- In$_{30}$Zn$_{5.5}$W$_{3.5}$O$_{61}$ glass: ML-r2SCAN+rVV10 (remark: a learned potential made the glass) formation energy -1.82 eV/atom
- tetragonal HfO$_2$(001)/Ge$_2$Sb$_2$Te$_5$(0001) junction: ML-r2SCAN+rVV10 (remark: this method failed a lab check) work of separation 0.30 J/m²
- NaHo2Te3 (10-12) surface [P3m1, no. 156]: an ML model of the study of adsorption in HSE06+D4 (starting from r2SCAN+rVV10's structures) adsorption energy of CO by HSE06+D4 -0.96 eV
- β-Al$_{1.25}$In$_{0.25}$Ga$_{0.5}$O$_3$/β-(Al$_{0.75}$Ga$_{0.25}$)$_2$O$_3$ heterostructure, strained to β-Al$_{0.75}$In$_{0.5}$Ga$_{0.75}$O$_3$ (001): an ML model of a dielectric-dependent hybrid+SOC (remark: this method failed a lab check) electron barrier from the first layer into the second 0.54 eV
- SrEuPBr [R3m, no. 160]: ML-hybrid DFT (HSE06) estimated band gap 1.20 eV
- amorphous Ga48Al35Ge17 oxynitride with 17% N: ML-r2SCAN+rVV10 (remark: a learned potential made the glass) density 4.45 g/cm³
- Ca$_6$La$_9$Sb$_{15}$Au$_{10}$ [P6$_3$/mmc, no. 194], (10$\bar{1}$2) slab: ML-RPBE adsorption energy of N by RPBE 0.17 eV
- tin-germanium-tellurium glass (13 at.% Sn, 25 at.% Ge and 62 at.% Te): ML-r2SCAN+rVV10 (remark: a learned potential made the glass) density 5.66 g/cm³
- Sr$_3$PdAs$_2$ [Pnma, no. 62], Cl interstitial: an ML model of the study of a defect (r2SCAN+rVV10, against HSE06's band edges) (remark: further charges may be stable) defect's formation energy in mid-gap, under the growth that favours it 1.81 eV
- Si0.46875Ge0.53125/Si0.375Ge0.625 on Si0.5625Ge0.4375(110): ML-HSE06+SOC (remark: this method failed a lab check) electron barrier from the first layer into the second 0.04 eV
- Ba$_{0.5}$Sr$_{0.5}$Zr$_{0.5}$Sn$_{0.5}$O$_3$/Ba$_{0.5}$Pb$_{0.5}$Zr$_{0.5}$Hf$_{0.5}$O$_3$ heterostructure, strained to Sr$_{0.5}$Pb$_{0.5}$Zr$_{0.5}$Hf$_{0.5}$O$_3$ (001): an ML model of a dielectric-dependent hybrid+SOC (remark: this method failed a lab check) electron barrier from the first layer into the second -1.21 eV
- Mg3Be2Cd5S10 [P212121], (100) surface, from the bulk band edges: ML-hybrid DFT (HSE06) ionization potential 6.87 eV
- W18MoS35 [P3m1]: ML-DFT (r2SCAN) electronic permittivity 10.7
- BaAm$_2$Si$_2$S$_8$ [Cc, no. 9], (221) slab, from the bulk band edges: ML-DFT (r2SCAN) ionization potential 5.45 eV
- ScCo$_5$P$_3$ [Pnma, no. 62]: ML-DFT (r2SCAN) bulk modulus 215 GPa
- interface between ZrNi and GaAs(001): ML-DFT (r2SCAN) interface energy -0.11 J/m²